Machine-learning estimates, not calculations

estimated r2SCAN+rVV10 gives I4/m Zr5Te4(110) on Fd-3m Si(100) (remark: this method failed a lab check: work of separation) an ideal work of separation (W_sep) of 1.44 J m-2.

estimated r2SCAN+rVV10 gives I4/mmm NbGa3(001) on C2/c Ta2O5(110) (remark: this method failed a lab check: work of separation) an ideal work of separation (W_sep) of 1.18 J m-2.

estimated r2SCAN+rVV10 predicts that MgAu(110)/Zr5Si3(10-10) has an ideal work of separation (W_sep) of 2.84 J m-2.

estimated r2SCAN+rVV10 gives Ta2GaC(0001)/FeSn(0001) an ideal work of separation (W_sep) of 4.79 J m-2.

estimated r2SCAN+rVV10 gives Ga2AsP(100) [zincblende (110)]/Bi2SiO5(100) an ideal work of separation (W_sep) of 1.34 J m-2.

estimated r2SCAN+rVV10 predicts that TiAl3(101)/LiBr(100) (remark: this method failed a lab check: work of separation) has an ideal work of separation (W_sep) of 0.35 J m-2.

estimated r2SCAN+rVV10 gives AgInSe2(101)/cubic CdSe(110) an ideal work of separation (W_sep) of 0.38 J m-2.

estimated r2SCAN+rVV10 gives Fm-3m ThSe(100) on P-421m BaTe3(001) (remark: this method failed a lab check: work of separation) an ideal work of separation (W_sep) of 1.12 J m-2.

estimated r2SCAN+rVV10 predicts that SrZn2P2(10-11)/CaZn2P2(10-11) has an ideal work of separation (W_sep) of 1.32 J m-2.

estimated r2SCAN+rVV10 predicts that Cu(111)/PrBr3(11-20) (remark: this method failed a lab check: work of separation) has an ideal work of separation (W_sep) of 0.36 J m-2.

estimated r2SCAN+rVV10 predicts that YIr2(110)/PrMg(110) has an ideal work of separation (W_sep) of 3.52 J m-2.

estimated r2SCAN+rVV10 predicts that NdScO3(001)/CaCN2(11-20) has an ideal work of separation (W_sep) of 1.38 J m-2.

estimated r2SCAN+rVV10 predicts that Fm-3m Cu(100) on P-3m1 Rb2PtC2(10-10) (remark: this method failed a lab check: work of separation) has an ideal work of separation (W_sep) of 0.52 J m-2.

estimated r2SCAN+rVV10 predicts that LaMg2(111)/AlN(0001)A (remark: this method failed a lab check: work of separation) has an ideal work of separation (W_sep) of 3.63 J m-2.

estimated r2SCAN+rVV10 gives TaB2(0001)/PdCu3(100) an ideal work of separation (W_sep) of 4.65 J m-2.

estimated r2SCAN+rVV10 predicts that SmRh(110)/TaSi2(0001) has an ideal work of separation (W_sep) of 3.34 J m-2.